Estimates, from a fitted model

For each compound: ML-estimated bandgap [electron volts]; ML-estimated dielectric constant
RbTb₂Ag₃Se₅ [Cmcm]: 1.74 14
Sr₂ZnSe₃ [Pnma]: 2.78 12
Bi₁.₉₉Pb₀.₀₁Se₃: 0.33 100
Sn₀.₉₉Cu₀.₀₁O₂: 3.82 12
Tl₀.₉In₀.₈₈Sn₀.₁₂Se₂: 1.66 28
SeTe₃Au₃F: 0.88 24
InGa4AgSe8: 1.83 10
FeSiTe₃: 0.65 15
LiBrO₂: 3.26 6.0
SrY2NiO5: 2.47 19
BaIn₂SnSe₆: 1.80 15
Mg₂AlAgSe₄: 2.87 7.4
Sn0.94Fe0.06O2: 3.68 13
W₀.₈Nb₀.₂O₃: 3.05 35
Rb2CdSiS4: 3.45 7.9
Cs3Bi0.27Sb1.73Br9: 2.46 13
PrTa₄In₃O₁₆: 4.28 29
AlZnI₅O₁₅: 4.10 10
K3P2Ag3S8: 2.98 9
CoY(SO₃)₃: 3.87 7.1
Al₀.₁Ga₁.₉S₃: 3.10 10
SnCuIrS₄: 0.98 14
ZrFe₂Si₂TeO₁₀: 2.89 11
BiP₂RbS₆: 2.32 16